aluminium thiophosphate in P-42c, at 300 K | ML-r2SCAN+rVV10 | lattice thermal conductivity κ_pure of isotopically pure material: 5 W/m·K
antimony(III) oxide fluoride in P21/c, at 300 K | ML-r²SCAN | lattice thermal conductivity κ_pure of isotopically pure material: 2.0 W/m·K
SrTaO2N in Cc, at 300 K | ML-r²SCAN | lattice thermal conductivity κ_pure of isotopically pure material: 4 W/m·K
AgVO3 in R-3, at 300 K | ML-r²SCAN | lattice thermal conductivity κ_pure of isotopically pure material: 2.2 W/m·K
silver hafnium sulfide (Ag4Hf3S8) in P213 | ML-r²SCAN | isotopically pure average lattice thermal conductivity at room temperature (r2SCAN, BTE): 0.6 W/m·K
platinum titanium oxide (Pt3TiO8) in Pm, temperature: 300 | ML-r²SCAN | isotopically pure average lattice thermal conductivity at room temperature (r2SCAN, BTE): 33 W/m·K
GaAs3O5 in P-1 | ML-r²SCAN | isotopically pure average lattice thermal conductivity at room temperature (r2SCAN, BTE): 2.2 W/m·K
Lu3CoO6 in Cmc21, at 300 K | ML-r2SCAN+U | lattice thermal conductivity κ_pure of isotopically pure material: 4 W/m·K